Estimates for ideal, clean interfaces

FeNi3(111) with a TiSi2(001) (Fddd) overlayer | estimated r²SCAN+rVV10 | work of separation (WoS) 4.47 J/m^2
orthorhombic perovskite BaTiO3(010) with a Ti3B4(001) overlayer | estimated r²SCAN+rVV10 (remark: this method failed a lab check: work of separation) | work of separation (WoS) 1.93 J/m^2
SnO2(100) with a Ni3Si(100) overlayer | estimated r²SCAN+rVV10 (remark: this method failed a lab check: work of separation) | work of separation (WoS) 2.19 J/m^2
PtSe2(0001) with a Nb3Ge(111) overlayer | estimated r²SCAN+rVV10 | work of separation (WoS) 2.41 J/m^2
P42/mnm Ti2N(210) on Cmcm LaRh(111) | estimated r²SCAN+rVV10 | work of separation (WoS) 2.89 J/m^2
Pnnm FeP2(001) on P63/mmc LiNbO2(0001) | estimated r²SCAN+rVV10 | work of separation (WoS) 1.24 J/m^2
cubic CuI(110) with a RuO2(110) overlayer | estimated r²SCAN+rVV10 (remark: this method failed a lab check: work of separation) | work of separation (WoS) 0.56 J/m^2
body-centered cubic W(110) with a HfW2(111) overlayer | estimated r²SCAN+rVV10 | work of separation (WoS) 6.5 J/m^2
FeAl6(001) with a Co2Al9(101) overlayer | estimated r²SCAN+rVV10 | work of separation (WoS) 2.92 J/m^2
Cr2AlC(0001) with a Sb2Te(0001) overlayer | estimated r²SCAN+rVV10 | work of separation (WoS) 2.38 J/m^2
La(001)/In2O3(0001) (corundum type) | estimated r²SCAN+rVV10 (remark: this method failed a lab check: a work of adhesion's change between two substrates) | interfacial cleavage energy 3.23 J/m^2
Pnma YFeO3(110) on Pnma Sr2Si(100) | estimated r²SCAN+rVV10 | work of separation (WoS) 2.31 J/m^2
Ta2O5(110) with a KBr(100) overlayer | estimated r²SCAN+rVV10 | work of separation (WoS) 0.6 J/m^2
Pm-3m ZrRu(100) on P63/mmc Ta4AlC3(0001) | estimated r²SCAN+rVV10 | work of separation (WoS) 5.29 J/m^2
P63/mmc La(0001) on I4/mmm TiGa3(001) | estimated r²SCAN+rVV10 | work of separation (WoS) 2.66 J/m^2
Ag2O(100) with a PbSe(110) overlayer | estimated r²SCAN+rVV10 | work of separation (WoS) 1.17 J/m^2
La2O2Te(103) with a LiPb(10-11) overlayer | estimated r²SCAN+rVV10 (remark: this method failed a lab check: work of separation) | work of separation (WoS) 0.86 J/m^2
Ni3S2(01-12) with a Nb3Pt(110) overlayer | estimated r²SCAN+rVV10 | work of separation (WoS) 4.39 J/m^2
PaIr3(111) with a NiSi2(111) overlayer | estimated r²SCAN+rVV10 | work of separation (WoS) 3.56 J/m^2
Bi2O2Se(101) with a PtSe2(0001) overlayer | estimated r²SCAN+rVV10 (remark: this method failed a lab check: work of separation) | work of separation (WoS) 0.35 J/m^2
Zn3Mo2O9(001) with a Pt3Ge2(100) overlayer | estimated r²SCAN+rVV10 (remark: this method failed a lab check: work of separation) | work of separation (WoS) 0.99 J/m^2
Pd(110) with a HfMo2(110) overlayer | estimated r²SCAN+rVV10 | work of separation (WoS) 5.46 J/m^2
I4/mcm Mo5Si3(100) on I4/mmm Mn2Au(001) | estimated r²SCAN+rVV10 | work of separation (WoS) 4.2 J/m^2
Ru2Si(001) with a LuRh2(100) overlayer | estimated r²SCAN+rVV10 | work of separation (WoS) 3.94 J/m^2